According to ML-r2SCAN+rVV10, orthorhombic RbSb4Bi2 [Cmmm, no. 65] has a N(E_F) of 0.381 per eV per atom.
According to ML-r2SCAN+rVV10, Ti(0001) deposited on PbZrO3(011), fit 3 has an interfacial dipole shift of 0.94 eV.
At the ML-r²SCAN level, Ti6ZrSe2 [P-62m] shows an imaginary part of the dielectric constant due to interband transitions at 1.25 eV of 39.8.
According to ML-r²SCAN, Ta6NiSn2 [P-62m] has a Poisson's ratio of 0.331.
At the ML-r2SCAN+rVV10 shifted to the HSE06 gap level, trigonal rubidium barium bismuth bromide RbBaBiBr6 [P-31c, no. 163] shows a coefficient of direct absorption for 589 nm light of 0.0 per μm.
According to ML-r²SCAN, monoclinic Ti4Fe2Sn5 intermetallic [P2/m, no. 10] has a Pugh's ductility index (B/G) of 1.60.
At the ML-r2SCAN+rVV10 shifted to the HSE06 gap level, rhombohedral iron ruthenium sulfide Fe3RuS8 [R-3, no. 148] shows an ordinary refractive index at 589 nm of 4.05.
According to ML-r²SCAN, Ac2LaFeSn8Au [P4/nmm] has a volume-normalized absorption cross section of a small nanosphere in water (700–1350 nm) of 4.13 μm²/μm³.